Within ML-r²SCAN+rVV10, cubic GaAs(110) on cubic GaN(110) (remark: this method failed a lab check) is found to have a work per unit area to separate the interface into two free surfaces of 1.25 J m⁻².
Within ML-r²SCAN+rVV10, tetragonal TiAl(110) on hexagonal LaZn5(0001) (remark: this method failed a lab check) is found to have a work per unit area to separate the interface into two free surfaces of 3.00 J m⁻².
cubic PbSe(100) on cubic Si(100), coincidence cell 2 was studied in ML-r²SCAN+rVV10 (remark: this method failed a lab check), where its work per unit area to separate the interface into two free surfaces equals 1.11 J m⁻².
Cmcm TiSi2(021) on Fd-3m ZrW2(110), fit 2 was studied in ML-r²SCAN+rVV10 (remark: this method failed a lab check), where its work per unit area to separate the interface into two free surfaces equals 4.58 J m⁻².
Within ML-r²SCAN+rVV10, rhombohedral InGaZnO4(11-20) on B1 LiF(100) (remark: this method failed a lab check) is found to have a work per unit area to separate the interface into two free surfaces of 0.57 J m⁻².
Pm-3m YMg(100) on P42/mnm MgF2(110) was studied in ML-r²SCAN+rVV10 (remark: this method failed a lab check), where its work per unit area to separate the interface into two free surfaces equals 0.84 J m⁻².
Within ML-r²SCAN+rVV10, rhombohedral KLuS2(0001) on tetragonal MgAs4(101) (remark: this method failed a lab check) is found to have a work per unit area to separate the interface into two free surfaces of 0.42 J m⁻².
B3 BeTe(110) on orthorhombic CuSbS2(001) was studied in ML-r²SCAN+rVV10 (remark: this method failed a lab check), where its work per unit area to separate the interface into two free surfaces equals 0.38 J m⁻².
Within ML-r²SCAN+rVV10, I41/a SrMoO4(101) on R-3m MgCN2(01-12) (remark: this method failed a lab check) is found to have a work per unit area to separate the interface into two free surfaces of 0.58 J m⁻².
Within ML-r²SCAN+rVV10, tetragonal Ir3Si(101) on cubic Si(111) (remark: this method failed a lab check) is found to have a work per unit area to separate the interface into two free surfaces of 4.11 J m⁻².
Within ML-r²SCAN+rVV10, orthorhombic Ni2Si(001) on rhombohedral NaInSe2(10-14) (remark: this method failed a lab check) is found to have a work per unit area to separate the interface into two free surfaces of 1.32 J m⁻².
Within ML-r²SCAN+rVV10, cubic Laves phase ZrW2(111) on cubic TbHg(111) (remark: this method failed a lab check) is found to have a work per unit area to separate the interface into two free surfaces of 4.02 J m⁻².
Im-3m W(110) on R-3c Ga2O3(0001) was studied in ML-r²SCAN+rVV10 (remark: this method failed a lab check), where its work per unit area to separate the interface into two free surfaces equals 1.83 J m⁻².
cubic Ir(100) on cubic CdS(111)A was studied in ML-r²SCAN+rVV10 (remark: this method failed a lab check), where its work per unit area to separate the interface into two free surfaces equals 2.58 J m⁻².
Within ML-r²SCAN+rVV10, rhombohedral Pt2Te3(0001) on hexagonal TaSi2(10-10), coincidence cell 2 (remark: this method failed a lab check) is found to have a work per unit area to separate the interface into two free surfaces of 1.45 J m⁻².
Within ML-r²SCAN+rVV10, P63/mmc Mg(0001) on P-6m2 WC(10-10) (remark: this method failed a lab check) is found to have a work per unit area to separate the interface into two free surfaces of 2.89 J m⁻².